{"compound": "AgCd2AlS4", "space_group": "I-42m", "system": "Sc on Al's site", "method": "ML-DFT-HSE06", "remark": "further charges may be stable", "trap level Et − Ev (+/0) [eV]": 0.01}
{"compound": "Ba2Ca2InGaNi18", "space_group": "P-4m2", "method": "ML-DFT-r2SCAN", "bare plasma frequency ωpl [eV]": 2.76}
{"compound": "(110) AlBeSi2 surface", "space_group": "P4_2/nmc", "method": "ML-DFT-r2SCAN", "γ_surf [J/m²]": 0.89}
{"compound": "interface between Eu and Ga2AsP (110)", "method": "ML-DFT-r2SCAN", "interfacial energy σ [J/m²]": -2.46}
{"compound": "amorphous Zr0.9Sc0.1O1.95 on Si", "method": "ML-r2SCAN with hybrid band edges, after melting in r2SCAN", "remark": "this method failed a lab check", "ΔEc (Zr0.9Sc0.1O1.95 relative to Si) [eV]": 1.13}
{"compound": "Mg2NF", "space_group": "I41/amd", "system": "Li on Mg's site", "method": "ML-r2SCAN with HSE06 band edges", "remark": "further charges may be stable", "trap level Et − Ev (0/-) [eV]": 1.15}
{"compound": "Bi(0001) on Ti-ended Ti5Si3(0001) (Mn5Si3 structure)", "method": "ML-r2SCAN+rVV10", "remark": "this method failed a lab check", "work of separation [J/m²]": 1.72}
{"compound": "In0.8125Al0.1875As0.625P0.375/In0.625Ga0.375As0.125P0.875 heterojunction grown on GaAs(001)", "method": "ML-HSE06 + spin-orbit coupling", "remark": "this method failed a lab check", "ΔEc (In0.625Ga0.375As0.125P0.875 relative to In0.8125Al0.1875As0.625P0.375) [eV]": 0.13}
{"compound": "Ca3LaSb3", "space_group": "R-3", "method": "ML-r2SCAN+rVV10", "me* [m_e]": 0.98}
{"compound": "Ca6Zn2Cu2Pt7Au7", "space_group": "P21/m", "method": "ML-DFT-r2SCAN", "enthalpy of formation [eV/atom]": -0.71}
{"compound": "(10-11) La3O8PuRb3 surface", "space_group": "R-3m", "system": "from the bulk band edges", "method": "ML-r2SCAN+U", "ionization energy [eV]": 2.88}
{"compound": "BeSiN2", "space_group": "I-42d", "system": "interstitial N", "method": "ML-DFT-HSE06", "remark": "further charges may be stable", "trap level Et − Ev (+/0) [eV]": 2.41}
{"compound": "magnesium fluoride (MgF2)", "space_group": "P3_121", "method": "ML-r2SCAN0", "low-frequency dielectric constant": 4.48}
{"compound": "amorphous Ga0.68Sc0.28Y0.04O1.5", "method": "ML-DFT-r2SCAN", "remark": "a learned potential made the glass", "per-atom formation energy [eV/atom]": -2.65}
{"compound": "largely disordered Pb3Al deposited on a-ZrO2, with 4.5 O/nm² at the interface", "method": "ML-DFT-r2SCAN", "remark": "a learned potential made the glass", "unrelaxed work of adhesion [J/m²]": 3.33}
{"compound": "Al3CsF10", "space_group": "Im-3", "method": "ML-DFT-r2SCAN", "bulk modulus B [GPa]": 60}
{"compound": "(102) B2Ta3W2Zn surface", "space_group": "I4cm", "method": "ML-DFT-r2SCAN", "γ_surf [J/m²]": 3.20}
{"compound": "(20-1) C5U3Zr2 surface", "space_group": "C2/m", "method": "ML-DFT-r2SCAN", "work function φ [eV]": 2.73}
{"compound": "In (110)/TiSi (210), coincidence cell 2", "method": "ML-r2SCAN+rVV10", "remark": "this method failed a lab check", "work of separation [J/m²]": 1.48}
{"compound": "calcium scandate (CaSc2O4)", "space_group": "C2/m", "method": "ML-DFT-r2SCAN", "me* [m_e]": 1.02}
{"compound": "amorphous Zr0.47Nb0.33Sc0.2O2.065", "method": "ML-r2SCAN+rVV10", "remark": "a learned potential made the glass", "ρ [g/cm³]": 4.98}
{"compound": "body-centered tetragonal indium", "system": "single ruthenium impurity atom", "method": "ML-DFT-r2SCAN", "solution energy relative to the elemental solute [eV]": 1.27}
{"compound": "As8Ca20O35", "space_group": "P1", "method": "ML-HSEsol", "predicted energy gap [eV]": 3.94}
{"compound": "Bi3La3O14Sr6", "space_group": "P2_1/m", "method": "ML-DFT-r2SCAN", "me* [m_e]": 1.00}
{"compound": "Cs9TlReNi3CO14", "space_group": "R3m", "method": "ML-DFT-r2SCAN", "hole effective mass [m_e]": 23.9}
{"compound": "Al6Ca4O16W", "space_group": "I-4", "method": "ML-DFT-r2SCAN", "low-frequency dielectric constant": 7.6}
{"compound": "Ho2O2(GeO3)", "space_group": "Cmcm", "method": "ML-DFT-r2SCAN", "bulk modulus B [GPa]": 143}
{"compound": "Cs2O2S", "space_group": "Cc", "method": "ML-r2SCAN+rVV10", "bulk modulus B [GPa]": 18.0}
{"compound": "ZnSnSb2 (110)/BaTe2 (112)", "method": "ML-r2SCAN+rVV10", "remark": "this method failed a lab check", "work of separation [J/m²]": 0.71}
{"compound": "amorphous Ti49B26Zr25 oxide", "method": "ML-r2SCAN+rVV10", "remark": "a learned potential made the glass", "E-modulus [GPa]": 109}
{"compound": "KO8PdS2", "space_group": "C2/m", "system": "point defect K_Pd, in the growth that favours it most", "method": "ML-r2SCAN with HSE06 band edges", "remark": "further charges may be stable", "E_form (EF at midgap) [eV]": 3.41}
{"compound": "lutetium arsenate (LuAsO4)", "space_group": "Cmcm", "system": "(021) facet", "method": "ML-DFT-r2SCAN", "ionization energy [eV]": 7.53}